β-Ga₂O₃(001) covered by YC₂ / ML-DFT (r2SCAN) / interfacial energy: -1.87 J m-2
AlN(0001̄) covered by LaOs₂ / ML-DFT (r2SCAN) / interfacial energy: 1.42 J m-2
ZnSe(001) covered by ZrCr₂ / ML-DFT (r2SCAN) / interfacial energy: 0.00 J m-2
AlGaSb₂(001) covered by Sr / ML-DFT (r2SCAN) / interfacial energy: -2.60 J m-2
NbRh3 on InP(001) / ML-DFT (r2SCAN) / interfacial energy: 0.07 J m-2
BeTe(001) covered by LaSn₃ / ML-DFT (r2SCAN) / interfacial energy: -0.35 J m-2
BAs(001) covered by Ti₃Sb / ML-DFT (r2SCAN) / interfacial energy: 0.34 J m-2
CdS(101̄0) covered by Ru₂B₃ / ML-DFT (r2SCAN) / interfacial energy: 1.32 J m-2